Estimates for ideal, clean interfaces

1. zinc(0001) on a strontium molybdate (112) (scheelite type) substrate: estimated r2SCAN+rVV10 (remark: this method failed a lab check: a work of adhesion's change between two substrates) interface separation energy 0.43 J/m²
2. Pm-3m PdCu3(100) on a Fd-3m lanthanum stannate (100) substrate: estimated r2SCAN+rVV10 (remark: this method failed a lab check: work of separation) work of separation per unit area 1.54 J/m²
3. Fm-3m KCl(110) on R3c Ag3AsS3(11-20): estimated r2SCAN+rVV10 work of separation per unit area 0.46 J/m²
4. P6_3/mcm Hf5Ge3(10-10) on a F-43m cadmium telluride (110) substrate: estimated r2SCAN+rVV10 (remark: this method failed a lab check: work of separation) work of separation per unit area 1.84 J/m²
5. Pm-3m ruthenium aluminide (100) on a C2/m CuAl(11-2) substrate: estimated r2SCAN+rVV10 work of separation per unit area 5.37 J/m²
6. Pa-3 PdAs2(100) on I41/amd TiO2(112): estimated r2SCAN+rVV10 (remark: this method failed a lab check: work of separation) work of separation per unit area 0.51 J/m²
7. indium(101) on a potassium bromide (110) (rock salt type) substrate: estimated r2SCAN+rVV10 (remark: this method failed a lab check: a work of adhesion's change between two substrates) interface separation energy 0.28 J/m²
8. P4/nmm bismuth oxychloride (001) on a R3m barium titanate (11-20) substrate: estimated r2SCAN+rVV10 work of separation per unit area 0.44 J/m²
9. Pm-3m HoRh(100) on an I4_1md niobium arsenide (103) substrate: estimated r2SCAN+rVV10 work of separation per unit area 3.27 J/m²
10. P6_3/mmc thulium(0001) on a R-3 scandium chloride (0001) substrate: estimated r2SCAN+rVV10 (remark: this method failed a lab check: work of separation) work of separation per unit area 0.88 J/m²
11. I4_1/amd yttrium disilicide (001) on a P-4m2 InGaP2(100) [zincblende (110)] substrate: estimated r2SCAN+rVV10 (remark: this method failed a lab check: work of separation) work of separation per unit area 1.02 J/m²
12. Pm-3m Ni3Si(110) on Pca21 HfO2(100): estimated r2SCAN+rVV10 (remark: this method failed a lab check: work of separation) work of separation per unit area 1.91 J/m²
13. Fd-3m carbon(111) on a R-3 antimony triiodide (0001) substrate: estimated r2SCAN+rVV10 work of separation per unit area 0.53 J/m²
14. Fm-3m PrH2(111) on Pnma BaCl2(001): estimated r2SCAN+rVV10 (remark: this method failed a lab check: work of separation) work of separation per unit area 0.41 J/m²
15. palladium(001) on an alumina(100) (β-gallia structure) substrate: estimated r2SCAN+rVV10 (remark: this method failed a lab check: a work of adhesion's change between two substrates) interface separation energy 0.82 J/m²
16. Pm-3n trichromium silicide (100) on a P6_3/mmc boron nitride (0001) substrate: estimated r2SCAN+rVV10 (remark: this method failed a lab check: work of separation) work of separation per unit area 0.6 J/m²
17. Fm-3m rhodium(100) on an I-4 Zr3Te(100) substrate: estimated r2SCAN+rVV10 work of separation per unit area 4.26 J/m²
18. chromium(110) on a platinum silicide (210) (MnP type) substrate: estimated r2SCAN+rVV10 (remark: this method has passed no lab check, and failed one on pairs that react) interface separation energy 3.27 J/m²
19. Pm-3m LuMg(100) on a P6_3/mmc Ti2AlN(0001) substrate: estimated r2SCAN+rVV10 work of separation per unit area 3.04 J/m²
20. I4_1/amd molybdenum monoboride (001) on a Pmn2_1 silver thiophosphate (100) substrate: estimated r2SCAN+rVV10 (remark: this method failed a lab check: work of separation) work of separation per unit area 1.33 J/m²
21. Pm-3m TiIr3(111) on Pm-3m Fe4N(111): estimated r2SCAN+rVV10 work of separation per unit area 5.62 J/m²
22. P6_3/mmc zinc(0001) on a R-3m calcium cyanamide (11-20) substrate: estimated r2SCAN+rVV10 (remark: this method failed a lab check: work of separation) work of separation per unit area 0.61 J/m²
23. R-3m yttrium oxyfluoride (0001) on a P-3m1 magnesium iodide (0001) substrate: estimated r2SCAN+rVV10 work of separation per unit area 0.21 J/m²
24. Pm-3m HfIr3(100) on an I-42m Cu2CdGeTe4(001) substrate: estimated r2SCAN+rVV10 (remark: this method failed a lab check: work of separation) work of separation per unit area 2.85 J/m²
25. Pt3Sn(111) on Sc2Si2O7(110) (thortveitite structure): estimated r2SCAN+rVV10 (remark: this method failed a lab check: a work of adhesion's change between two substrates) interface separation energy 0.71 J/m²
26. I4/mmm xenon difluoride (101) on a F-43m aluminum antimonide (110) substrate: estimated r2SCAN+rVV10 work of separation per unit area 2.41 J/m²
27. Fm-3m NbN(100) on Imm2 SrSi6N8(010): estimated r2SCAN+rVV10 (remark: this method failed a lab check: work of separation) work of separation per unit area 1.78 J/m²
28. P6_3/mcm Hf5Ge3(10-11) on a R-3m RbSmO2(10-14) substrate: estimated r2SCAN+rVV10 (remark: this method failed a lab check: work of separation) work of separation per unit area 1.42 J/m²
29. I4/mmm tungsten disilicide (110) on an I-42d magnesium germanium phosphide (110) substrate: estimated r2SCAN+rVV10 (remark: this method failed a lab check: work of separation) work of separation per unit area 1.86 J/m²
30. platinum(001) on an yttrium hexaboride (111) (calcium hexaboride type) substrate: estimated r2SCAN+rVV10 (remark: this method has passed no lab check, and failed one on pairs that react) interface separation energy 3.63 J/m²
31. P4_2/mnm V8N(110) on a Fm-3m lead selenide (100) substrate: estimated r2SCAN+rVV10 (remark: this method failed a lab check: work of separation) work of separation per unit area 2.62 J/m²
32. P-62m TaN(11-20) on Im-3m Li(110): estimated r2SCAN+rVV10 work of separation per unit area 2.7 J/m²